1. H31NO3Se26 (space group P1, no. 1): ML-r2SCAN+rVV10 shifted to the HSE06 gap estimated onset above band gap 0.08 eV
2. O6RaSr2 (space group C2/c, no. 15): ML-DFT-r2SCAN ionic permittivity 10
3. RhPdAl2 (space group P4/mmm): ML-DFT-r2SCAN interband ε2 (2 eV) 7
4. Ti2IrZn (space group P4/mmm): ML-DFT-r2SCAN reflectance (650 nm) 58 %
5. ClHI2Rb4 (space group P2/m, no. 10): ML-r2SCAN+rVV10 distance to the next conduction band 0.5 eV
6. Cs2In2Se3 (space group P21/c): ML-HSE06+D3 estimated least direct gap 2.2 eV
7. B2O6RhSr (space group R-3, no. 148): ML-DFT-r2SCAN hole mass (in the ab plane) 3 m_e
8. Al9Ge2La3 (space group Immm, no. 71): ML-DFT-r2SCAN interband ε2 (1.5 eV) 37